Bi$_{2}$O$_{2}$(SO$_{4}$) (space group C2/c), hydrogen interstitial defect ($\mathrm{H_{i}}$) by an ML model of the study of a defect (r2SCAN+rVV10, against HSE06's band edges) (remark: further charges may be stable) => defect formation enthalpy at mid-gap E$_{F}$ under the growth conditions most favourable to the defect 0.74 eV